Learned estimates of DFT results for known or invented materials.

When a NaTaO3/BaxPb1−xTiO3 (x = 0.5) heterostructure, coherently strained to (001)-oriented SrTiO3 is calculated with an ML model of a dielectric-dependent hybrid+SOC (remark: this method failed a lab check), the CBM of Ba0.5Pb0.5TiO3 relative to NaTaO3 is -0.61 eV.

When amorphous ZrO2 covered by BaIr is calculated with ML-DFT (r2SCAN) (remark: a learned potential made the glass), the work per unit area to separate the interface without relaxation is 2.28 J/m2.

We ran ML-hybrid DFT (HSE06) on Ra3(AsO4)2 (P-3) and found that its predicted bandgap is 5.51 eV.

When CoNi6Zn2 (R3m) is calculated with ML-DFT (r2SCAN), the ωp is 5.21 eV.

When RbMg3Zn6BrCl19 (Pmna) is calculated with ML-r2SCAN+rVV10, the formation energy from the elements is -1.66 eV/atom.

We ran ML-DFT (PBEsol) on Ca6TaAl7Zn2Cr (P4mm) and found that its bulk modulus B0 is 49.5 GPa.

We ran ML-DFT (r2SCAN) on In and Ni on each other's sites in Ni5In3 (Pbam) (charge: 0) and found that its energy cost of swapping two nearby atoms is 1.14 eV.

When Pu2Sc2Tl4Ga2SbSe12 (P21/c) is calculated with ML-hybrid DFT (HSE06), the electronic contribution to the dielectric constant is 8.6.

When a single tungsten impurity atom in omega-phase titanium is calculated with ML-DFT (r2SCAN), the solution energy relative to the elemental solute is 0.72 eV.

We ran ML-DFT (r2SCAN) on the Al(Ca) alloy at 500 K and found that its grain-boundary segregation free energy ΔG_seg is -1.11 eV.

When I4/mmm ZrAl3(001) on P63/mmc Ti3AlC2(0001) is calculated with ML-r2SCAN+rVV10 (remark: this method failed a lab check), the interface separation energy is 3.94 J/m2.

We ran ML-DFT (r2SCAN) on the (20-25) face of Ta3N (R-3c) and found that its E_vac − EF is 3.74 eV.

When amorphous Ge53La14S19Te14 is calculated with ML-r2SCAN+D3 (remark: a learned potential made the glass), the formation energy per atom (ΔEf) is -0.44 eV/atom.

When amorphous Al2O3 covered by crystalline Pd3W is calculated with ML-DFT (r2SCAN) (remark: a learned potential made the glass), the work per unit area to separate the interface without relaxation is 1.64 J/m2.

When the (11-2) face of Li2Ti6O13 (lithium hexatitanate) (C2/m) (from the bulk band edges) is calculated with ML-DFT (r2SCAN), the ionization energy is 7.40 eV.

We ran ML-r2SCAN+rVV10 on amorphous Sn75In15Zn10 oxide (remark: a learned potential made the glass) and found that its elastic modulus is 124 GPa.